Calculated results with some random noise added

approximate HSE06 gives migration of interstitial Ag in GaN (space group P63mc) (wurtzite, charge +1) an energy barrier for diffusion (excluding formation) (within the (0 0 1) plane) of 0.22 eV.

approximate HSE06 gives Fe(i), q = 0 in BN (space group P63/mmc) (hexagonal, unpaired electrons: 2) a migration enthalpy (within the (0 0 1) plane) of 0.88 eV.

approximate HSE06 gives interstitial H carrying total charge -1 in Cu2O (space group Pn-3m) (cuprite) (remark: The lowest form's or the saddle's largest moves, in the smaller cell and then in HSE06, add up to over 0.8 Å, so HSE06's value is less sure) an activation energy for migration (in all three dimensions) of 0.11 eV.

approximate r2SCAN predicts that Al interstitial in charge state +1 in zinc-blende BAs (remark: In r2SCAN a form with the displaced host atom further from the guest, or the host further rearranged, lies up to 0.7 eV below the lowest compact form) has a migration barrier (in all three dimensions) of 0.98 eV.

approximate r2SCAN gives S hopping via vacancies in SnO2 (space group P42/mnm) (rutile, on O's site, paired with a vacancy of O, charge +2) a long-range migration barrier (along [0 0 1]) of 1.64 eV.

approximate HSE06 gives the +1 state of Br_int in AlN (space group P63mc) (wurtzite) (remark: In r2SCAN another form that isn't compact lies up to 0.2 eV below the one that the barrier counts from) a hopping barrier for long-range diffusion (in all three dimensions) of 1.8 eV.

approximate r2SCAN predicts that interstitial Li diffusion in WSe2 (space group P63/mmc) (bulk 2H, charge +1) has a hopping barrier for long-range diffusion (within the (0 0 1) plane) of 0.51 eV.

approximate r2SCAN gives Pd_Ir + V_Ir complex in Ir (fcc) a kinetic barrier to long-range diffusion (in all three dimensions) of 2.72 eV.

approximate r2SCAN gives Ta interstitial, q = +5 in monoclinic HfO2 a hopping barrier for long-range diffusion (along [1 0 1]) of 2.26 eV.

approximate r2SCAN gives interstitially diffusing O in Co (hcp) a migration enthalpy (within the (0 0 1) plane) of 1.04 eV.

approximate r2SCAN predicts that Ti_int with charge +4 in hexagonal La2O3 (remark: The lowest form's or the saddle's largest moves, in the smaller cell and then in HSE06, add up to over 0.8 Å, so HSE06's value is less sure) has a migration barrier (within the (0 0 1) plane) of 1.26 eV.

approximate r2SCAN gives W migration by the interstitial mechanism in GeO2 (space group P42/mnm) (rutile, charge +3, unpaired electrons: 1) a hopping barrier for long-range diffusion (along [0 0 1]) of 2.61 eV.

approximate r2SCAN gives the +1 state of Li(i) in bixbyite Sc2O3 a migration barrier (in all three dimensions) of 0.71 eV.

approximate r2SCAN gives Sn_Mg bound to a nearest-neighbour Mg vacancy, q = 0 in MgO (space group Fm-3m) (rock-salt) an energy barrier for diffusion (excluding formation) (in all three dimensions) of 3.19 eV.

approximate r2SCAN gives Cl on the S site paired with a S vacancy in the +1 charge state in ZnS (space group F-43m) (zinc-blende) a long-range migration barrier (in all three dimensions) of 2.65 eV.

approximate r2SCAN predicts that Mn_int in charge state +3 in In2O3 (space group Ia-3) (bixbyite, unpaired electrons: 4) (remark: r2SCAN's barrier changed by +0.40 eV from the smaller supercell to the larger, so it may not be converged in the cell's size) has an energy barrier for diffusion (excluding formation) (in all three dimensions) of 1.35 eV.